Estimates, from a fitted model

Columns: ML-estimated room-temperature thermal conductivity [W/(m K)]; ML-estimated Debye temperature [K]; ML-estimated shear modulus [GPa]; ML-estimated coefficient of thermal expansion [10⁻⁶ K⁻¹]
Er2Tb2Lu2Si6O21 (C2/m) | 4.02, 481, 66, 3.7
Ag$_{3}$Bi$_{2}$I$_{6}$Cl$_{3}$ (P$\bar{3}$m1) | 0.219, 114, 7.3, 25